| crystal | symmetry | system | method | remark | result |
|---|---|---|---|---|---|
| LaScO3/Ba0.5Pb0.5Sn0.5Ti0.5O3 on PbHfO3(001) | - | - | an ML model of a dielectric-dependent hybrid + SOC | this method failed a lab check | band offset CBM(Ba₀.₅Pb₀.₅Sn₀.₅Ti₀.₅O₃) − CBM(LaScO₃) -1.80 eV |
| amorphous HfO₂–Sc₂O₃–PbO (92.8 mol% HfO₂, 3.1 mol% Sc₂O₃, 4.1 mol% PbO) | - | - | ML-r2SCAN with HSE06's shift | a learned potential made the glass; this method failed a lab check | estimated Tauc optical gap 5.03 eV |
| BiTa₇S₁₉ | P6₃22 | - | ML-r2SCAN | - | static dielectric constant 27.9 |
| LaPt₂IrAl | I4̄m2 | - | ML-r2SCAN | - | heat of formation -0.98 eV atom⁻¹ |
| Sr₂Hg₂TeSe₃ | C2 | - | ML-DD-r2SCANH with spin-orbit coupling | - | estimated band gap E_g 2.07 eV |
| Cu₂HfO₄ | P2₁/c | Cu self-interstitial | ML-HSE06 | further charges may be stable | E(+1/0) - E_VBM 2.60 eV |
| CaPbMgTeO₆ | P2₁ | - | ML-r2SCAN | - | electronic dielectric permittivity ε_el (r2SCAN meta-GGA) 4.35 |
| Li4Ca4Sb3As | Pm | (001) surface, from the bulk band edges | ML-HSE06 | - | IP 2.71 eV |
| amorphous Si–Al–O–N (23.8 at.% Si, 14.6 at.% Al, 45.6 at.% O and 16 at.% N) | - | - | ML-r2SCAN | a learned potential made the glass | E_form -2.42 eV atom⁻¹ |
| amorphous Si₀.₄₉Al₀.₃₃Ti₀.₁₈O₁.₆₂N₀.₁₄ | - | - | ML-r2SCAN | a learned potential made the glass | E_form -2.83 eV atom⁻¹ |
| BiMgO2 | C2/m | - | ML-r2SCAN | - | elastic shear modulus 38.8 GPa |
| Mg₂Rh | Fddd | (130) surface | ML-r2SCAN | - | work function φ 3.85 eV |